Machine-learning estimates, not calculations

{"compound": "R-3c NdAlO3(10-14) on F-43m AlP(110)", "method": "ML-r²SCAN+rVV10", "work of separation [J/m²]": 1.66}